Machine-learning estimates for materials that may not exist (not simulated directly).

We ran ML-r2SCAN on amorphous SiO2/HfO2 with an oxide layer of 75% Bi and 25% Ge (remark: a learned potential made the glass; this method failed a lab check; the HfO2 is largely crystalline) and found that its ΔV<sub>T</sub> is -0.615 V.
When amorphous SiO2/HfO2 with an oxide layer of Zr, at 10.9×10¹⁴ cations/cm² is calculated with ML-r2SCAN (remark: a learned potential made the glass; this method failed a lab check; the HfO2 is largely crystalline), the ΔV<sub>T</sub> is -0.091 V.
We ran ML-r2SCAN on the amorphous SiO<sub>2</sub>/HfO<sub>2</sub> interface modified by an oxide layer of 50 at.% Al and 50 at.% V on a cation basis (remark: a learned potential made the glass; this method failed a lab check; the HfO2 is largely crystalline) and found that its ΔV<sub>T</sub> is 0.029 V.
When the amorphous SiO<sub>2</sub>/HfO<sub>2</sub> interface modified by an oxide layer of 75 at.% V and 25 at.% Eu on a cation basis is calculated with ML-r2SCAN (remark: a learned potential made the glass; this method failed a lab check; the HfO2 is largely crystalline), the ΔV<sub>T</sub> is -0.255 V.
When the amorphous SiO<sub>2</sub>/HfO<sub>2</sub> interface modified by an oxide layer of 75 at.% Th and 25 at.% La on a cation basis is calculated with ML-r2SCAN (remark: a learned potential made the glass; this method failed a lab check; the HfO2 is largely crystalline), the ΔV<sub>T</sub> is -0.457 V.
When the amorphous SiO<sub>2</sub>/HfO<sub>2</sub> interface modified by an oxide layer of 50 at.% B and 50 at.% Mg on a cation basis is calculated with ML-r2SCAN (remark: a learned potential made the glass; this method failed a lab check; the HfO2 is largely crystalline), the ΔV<sub>T</sub> is -0.281 V.
When amorphous SiO2/HfO2 with an oxide layer of 75% Al and 25% Na is calculated with ML-r2SCAN (remark: a learned potential made the glass; this method failed a lab check; the HfO2 is largely crystalline), the ΔV<sub>T</sub> is -0.460 V.
When the amorphous SiO<sub>2</sub>/HfO<sub>2</sub> interface modified by an oxide layer of 50 at.% V and 50 at.% Nb on a cation basis is calculated with ML-r2SCAN (remark: a learned potential made the glass; this method failed a lab check; the HfO2 is largely crystalline), the ΔV<sub>T</sub> is -0.266 V.
We ran ML-r2SCAN on amorphous SiO<sub>2</sub>/HfO<sub>2</sub> with a dipole layer of Y oxide (10.9×10¹⁴ cations/cm²) (remark: a learned potential made the glass; this method failed a lab check; the HfO2 is largely crystalline) and found that its ΔV<sub>T</sub> is -0.389 V.
When the amorphous SiO<sub>2</sub>/HfO<sub>2</sub> interface modified by an oxide layer of 75 at.% Pr and 25 at.% Ga on a cation basis is calculated with ML-r2SCAN (remark: a learned potential made the glass; this method failed a lab check; the HfO2 is largely crystalline), the ΔV<sub>T</sub> is -0.487 V.
We ran ML-r2SCAN on the amorphous SiO<sub>2</sub>/HfO<sub>2</sub> interface modified by an oxide layer of 50 at.% Tb and 50 at.% Tm on a cation basis (remark: a learned potential made the glass; this method failed a lab check; the HfO2 is largely crystalline) and found that its ΔV<sub>T</sub> is -0.329 V.
We ran ML-r2SCAN on the amorphous SiO<sub>2</sub>/HfO<sub>2</sub> interface modified by an oxide layer of 75 at.% Zr and 25 at.% Nd on a cation basis (remark: a learned potential made the glass; this method failed a lab check; the HfO2 is largely crystalline) and found that its ΔV<sub>T</sub> is -0.225 V.
When the amorphous SiO<sub>2</sub>/HfO<sub>2</sub> interface modified by an oxide layer of 75 at.% Ge and 25 at.% Tc on a cation basis is calculated with ML-r2SCAN (remark: a learned potential made the glass; this method failed a lab check; the HfO2 is largely crystalline), the ΔV<sub>T</sub> is -0.177 V.
We ran ML-r2SCAN on the amorphous SiO<sub>2</sub>/HfO<sub>2</sub> interface modified by an oxide layer of 75 at.% Ga and 25 at.% Ca on a cation basis (remark: a learned potential made the glass; this method failed a lab check; the HfO2 is largely crystalline) and found that its ΔV<sub>T</sub> is -0.215 V.
When the amorphous SiO<sub>2</sub>/HfO<sub>2</sub> interface modified by an oxide layer of 75 at.% Gd and 25 at.% Cs on a cation basis is calculated with ML-r2SCAN (remark: a learned potential made the glass; this method failed a lab check; the HfO2 is largely crystalline), the ΔV<sub>T</sub> is -0.795 V.
We ran ML-r2SCAN on the amorphous SiO<sub>2</sub>/HfO<sub>2</sub> interface modified by an oxide layer of 75 at.% Eu and 25 at.% Pr on a cation basis (remark: a learned potential made the glass; this method failed a lab check; the HfO2 is largely crystalline) and found that its ΔV<sub>T</sub> is -0.457 V.
We ran ML-r2SCAN on amorphous SiO2/HfO2 with an oxide layer of 75% Be and 25% Li (remark: a learned potential made the glass; this method failed a lab check; the HfO2 is largely crystalline) and found that its ΔV<sub>T</sub> is -0.226 V.
We ran ML-r2SCAN on amorphous SiO<sub>2</sub>/HfO<sub>2</sub> with a dipole layer of Zr oxide (3.6×10¹⁴ cations/cm²) (remark: a learned potential made the glass; this method failed a lab check; the HfO2 is largely crystalline) and found that its ΔV<sub>T</sub> is -0.091 V.
We ran ML-r2SCAN on amorphous SiO2/HfO2 with an oxide layer of 50% Nb and 50% Tl (remark: a learned potential made the glass; this method failed a lab check; the HfO2 is largely crystalline) and found that its ΔV<sub>T</sub> is -0.640 V.
When amorphous SiO2/HfO2 with an oxide layer of 50% La and 50% Yb is calculated with ML-r2SCAN (remark: a learned potential made the glass; this method failed a lab check; the HfO2 is largely crystalline), the ΔV<sub>T</sub> is -0.468 V.
When amorphous SiO2/HfO2 with an oxide layer of 75% Ba and 25% Mo is calculated with ML-r2SCAN (remark: a learned potential made the glass; this method failed a lab check; the HfO2 is largely crystalline), the ΔV<sub>T</sub> is -1.148 V.
When the amorphous SiO<sub>2</sub>/HfO<sub>2</sub> interface modified by an oxide layer of 75 at.% Gd and 25 at.% Nb on a cation basis is calculated with ML-r2SCAN (remark: a learned potential made the glass; this method failed a lab check; the HfO2 is largely crystalline), the ΔV<sub>T</sub> is -0.305 V.
When SiO<sub>2</sub>/HfO<sub>2</sub> (amorphous, oxide dipole layer with Gd/Ti = 50/50, Gd + Ti dose: 3.6×10¹⁴ atoms/cm²) is calculated with ML-r2SCAN (remark: a learned potential made the glass; this method failed a lab check; the HfO2 is largely crystalline), the ΔV<sub>T</sub> is -0.221 V.
We ran ML-r2SCAN on the amorphous SiO<sub>2</sub>/HfO<sub>2</sub> interface modified by an oxide layer of 75 at.% Ba and 25 at.% Pm on a cation basis (remark: a learned potential made the glass; this method failed a lab check; the HfO2 is largely crystalline) and found that its ΔV<sub>T</sub> is -1.193 V.
We ran ML-r2SCAN on the amorphous SiO<sub>2</sub>/HfO<sub>2</sub> interface modified by an oxide layer of 50 at.% Cs and 50 at.% Ho on a cation basis (remark: a learned potential made the glass; this method failed a lab check; the HfO2 is largely crystalline) and found that its ΔV<sub>T</sub> is -1.131 V.
When the amorphous SiO<sub>2</sub>/HfO<sub>2</sub> interface modified by an oxide layer of 50 at.% Sn and 50 at.% Ta on a cation basis is calculated with ML-r2SCAN (remark: a learned potential made the glass; this method failed a lab check; the HfO2 is largely crystalline), the ΔV<sub>T</sub> is -0.168 V.
We ran ML-r2SCAN on amorphous SiO2/HfO2 with an oxide layer of 75% Al and 25% Bi (remark: a learned potential made the glass; this method failed a lab check; the HfO2 is largely crystalline) and found that its ΔV<sub>T</sub> is -0.133 V.
When amorphous SiO2/HfO2 with an oxide layer of 75% Ra and 25% Nb is calculated with ML-r2SCAN (remark: a learned potential made the glass; this method failed a lab check; the HfO2 is largely crystalline), the ΔV<sub>T</sub> is -0.990 V.
We ran ML-r2SCAN on the amorphous SiO<sub>2</sub>/HfO<sub>2</sub> interface modified by an oxide layer of 50 at.% Eu and 50 at.% La on a cation basis (remark: a learned potential made the glass; this method failed a lab check; the HfO2 is largely crystalline) and found that its ΔV<sub>T</sub> is -0.547 V.
When the amorphous SiO<sub>2</sub>/HfO<sub>2</sub> interface modified by an oxide layer of 75 at.% Gd and 25 at.% Sr on a cation basis is calculated with ML-r2SCAN (remark: a learned potential made the glass; this method failed a lab check; the HfO2 is largely crystalline), the ΔV<sub>T</sub> is -0.671 V.
We ran ML-r2SCAN on the amorphous SiO<sub>2</sub>/HfO<sub>2</sub> interface modified by an oxide layer of 50 at.% Be and 50 at.% Yb on a cation basis (remark: a learned potential made the glass; this method failed a lab check; the HfO2 is largely crystalline) and found that its ΔV<sub>T</sub> is -0.139 V.
We ran ML-r2SCAN on the amorphous SiO<sub>2</sub>/HfO<sub>2</sub> interface modified by an oxide layer of 75 at.% Yb and 25 at.% Zr on a cation basis (remark: a learned potential made the glass; this method failed a lab check; the HfO2 is largely crystalline) and found that its ΔV<sub>T</sub> is -0.199 V.